BeCuGaSe3 (space group #8), N atom occupying a Se lattice site; ML-HSE06 (remark: further charges may be stable); transition level above valence band (0/-1): 0.04 eV